Estimates, from a fitted model

# ML-estimated band gap energy [eV]; ML-estimated volume per atom V₀ [Å^3]; ML-estimated Debye characteristic temperature [K]; ML-estimated bulk modulus K [GPa]
Ba3PdSe8Sb2: 1.03, 29, 179, 35.8
Hf2N2O: 2.90, 12.5, 403, 213
Ag2AuAsS4: 1.62, 22, 168, 41.0
InAs0.24Sb0.76: 0.13, 33, 214, 49.7
Al4SnSe7: 2.94, 26, 228, 29.2
Li0.9Na0.1ZnP: 2.04, 16.4, 470, 62
CsTbMn0.8Zn0.2Te3: 1.50, 36, 148, 21.7
CuIn0.65Ga0.35S2: 1.74, 20, 295, 75